Machine-learning estimates, not calculations

| compound | system | functional | result |
|---|---|---|---|
| 4H-SiC | B_C-Ge_C pair | ML-estimated HSE06 | binding energy (positive if they attract) (B_C(0) + Ge_C(0) → B_C–Ge_C(0)) 0.64 eV |
| monoclinic HfO2 | nearest-neighbor pair of a Co_i interstitial and sulfur substituting for oxygen | ML-HSE06 | binding energy (positive if they attract) (S_O(+2) + Co_i(+3) → S_O–Co_i(+5)) -0.64 eV |